Calculated results with some random noise added

| compound | space group | case | functional | remark | result |
|---|---|---|---|---|---|
| monoclinic HfO2 | - | complex of C in place of one O atom and Nb replacing a Hf atom | approximate HSE06 | - | (+2/-1) level measured from the valence band maximum 2.16 eV |
| wurtzite AlN | - | interstitial nitrogen beside scandium on the aluminum site | approximate HSE06 | - | transition level above valence band (+1/0) 1.91 eV |
| c-Si | - | nitrogen at a silicon site next to a sulfur atom occupying a silicon site | approximate HSE06 | - | +1/0 thermodynamic level below the CBM 0.01 eV |
| diamond-cubic Ge | Fd-3m | complex of a single Sn atom replacing Ge and As occupying one Ge site at nearest-neighbour separation | approximate HSE06 | - | binding energy (positive if they attract) (between neutral defects) 0.46 eV |
| monoclinic ZrO2 | - | Cl_int in the -1 charge state | approximate r2SCAN | The r2SCAN search in 240 sites also met a path whose top is at only about 1.1 eV | energy barrier for diffusion (excluding formation) (within the (1 0 0) plane) 2.23 eV |
| cubic diamond (C) | - | Si on C's site next to Sn on C's site | approximate HSE06 | - | stabilization energy of the pair in Si_C(0) + Sn_C(0) → Si_C–Sn_C(0) -3.06 eV |
| wurtzite GaN | P63mc | single Be atom replacing Ga and substitutional O on the N site on neighbouring sites | approximate HSE06 | - | binding energy for all-neutral constituents 3.73 eV |
| θ-Al2O3 | - | Ge in interstitial configuration in the +4 charge state | approximate r2SCAN | In r2SCAN a form with the displaced host atom further from the guest, or the host further rearranged, lies up to 0.2 eV below the lowest compact form | migration enthalpy (along [0 1 0]) 1.36 eV |